compound & symmetry & case & functional & remark & result \\
\hline
triclinic BaGa3AuN2O8 & P-1 & - & ML-HSE06 hybrid DFT & - & ion-clamped dielectric constant 3.1 \\
orthorhombic SrSnS3 & Pnma & terbium at the tin position, in the growth that favours it most & ML-r2SCAN with HSE06 band edges & further charges may be stable & defect formation energy with E_F halfway between the VBM and CBM 0.9 eV \\
amorphous Zn41In32Ga27 oxide & - & - & ML-r2SCAN+rVV10 & a learned potential made the glass & density (d) 6.0 g cm⁻³ \\
Ba3ZnRu2O9 & P-3m1 & - & ML-r2SCAN meta-GGA & - & hole effective mass 4 m0 \\
Ir3Pd2Cu3 & P-62m & (10-10) surface & ML-r2SCAN meta-GGA & - & workfunction 5.0 eV \\
cubic ScF3(110) on tetragonal InGaAs2(100) [zincblende (110)] & - & - & ML-r2SCAN+rVV10 with HSE06 band edges & - & valence-band edge of ScF3 above that of InGaAs2 -6.2 eV \\
Cs3CaSbSeO8 & Pbcn & (101) surface & ML-r2SCAN meta-GGA & - & valence band maximum below the vacuum level 4.1 eV \\
tetragonal Ti2Pd3Au & P4mm & - & ML-r2SCAN meta-GGA & - & B_0 179 GPa \\